These calculated values have been blurred a little, so none is exact

Within approximate HSE, a La<sub>Hf</sub>-Y<sub>Hf</sub> pair in ferroelectric orthorhombic hafnia is found to have an association energy for La<sub>Hf</sub>′ + Y<sub>Hf</sub>′ → (La<sub>Hf</sub>–Y<sub>Hf</sub>)′′ (> 0 is attractive) of 0 eV.
Within approximate HSE, a La<sub>Zr</sub>-W<sub>Hf</sub> pair in monoclinic HfZrO<sub>4</sub> (HZO) (Pc, no. 7) (alloy with ordered site occupancy) (remark: La_Zr–W_Hf(-7) may not be converged; some electrons of La_Zr–W_Hf(-7) may be the host's own; the host may rearrange around La_Zr–W_Hf(-7); some electrons of W_Hf(-6) may be the host's own; W_Hf(-6) may not be converged; the host may rearrange around W_Hf(-6)) is found to have an association energy for La<sub>Zr</sub>′ + W<sub>Hf</sub>′′′′′′ → (La<sub>Zr</sub>–W<sub>Hf</sub>)′′′′′′′ (> 0 is attractive) of -0.13 eV.